Estimates, from a fitted model

# ML-estimated Young modulus [gigapascals]; ML-estimated modulus of compression [GPa]; ML-estimated average atomic volume [Å³ per atom]
Ta0.02Nb1.98O5: 150 130 14.2
Fm-3m Co21.48B6Ga1.52: 220 230 9.9
Ga12Si17C: 130 80 18.3
ordered AlNb0.5Ta0.5O4: 240 190 11.5
Zr0.85V0.15C: 410 220 12.5
GdRh3C0.24B0.76: 180 180 14.5
rhombohedral Mo6O (R-3m): 240 270 14.5
Te3P2: 44 28 27
Sn2O(NaO4)2: 69 53 13.4
Sb3Ni0.2Co0.8: 140 100 23
PNb0.7Ta0.3O4: 100 56 13.8
Ta7Lu6: 110 100 23
ZrSi4B18C: 290 160 9.9
Ti2AlNb0.5P0.5: 220 140 15.9
Ta2SO: 230 220 14.0
Tm3Ir: 68 74 25